To the reader: each result here is what a machine-learned model estimates the named functional would give, not a calculation or measurement. Some random noise has been added.

Method: ML-estimated HSE06; property: binding energy of the complex for neutral pair from neutral constituents (positive means attraction); structure: a defect pair of a substitutional Y impurity at the Si site and a substitutional Mn impurity at the Ge site in zinc-blende SiGe (an ordered alloy); value: about 2.1 eV.
With the ML-estimated HSE06 functional, the complex binding energy (neutral pair from neutral constituents, energy released on pairing) for a vacancy of Se next to interstitial Na in 2H-WSe2 (P63/mmc) works out to 1.67 eV.
Note that the ML-estimated r2SCAN energy of segregation (dopant at the optimal interface site minus dopant in the semiconductor) for magnesium at a site normally held by Si in the interfacial region of NbGe₂ (CrSi2 type)/Si(110) (remark: an idealized interface) is -2.8 eV.
System: the Ca-Cr pair (Ca_Ge–Cr_Si) in zincblende SiGe (ordered alloy phase); functional: ML-estimated HSE06; E_bind (energy released on pairing) for neutral pair from neutral constituents: about 2.8 eV.
